Rough figures, taken from calculations and perturbed at random

## 4H-SiC [P63mc], Sc on Si's site next to interstitial H
approximate HSE06 results
transition level for 0/-2 relative to the VBM: 2.65 eV